# Approximate values from a learned model for possibly hypothetical materials (not calculations)

With ML-r²SCAN+rVV10, we obtain for a monoclinic Bi5TlHg2(110) slab in Cm, #8 a surface energy per unit area of 0.42 J/m^2.
With ML-r²SCAN+rVV10, we obtain for a tetragonal Mg2RaSb2(101) slab in I4/mmm, #139 a surface energy per unit area of 0.66 J/m^2.
Calculations on a cubic Be3CdTe4(110) slab in P-43m, #215 with ML-r²SCAN+rVV10 yield a surface energy per unit area of 0.47 J/m^2.
With ML-r²SCAN+rVV10, we obtain for a tetragonal NaBe2CuS4(102) slab in I-42m, #121 a surface energy per unit area of 0.53 J/m^2.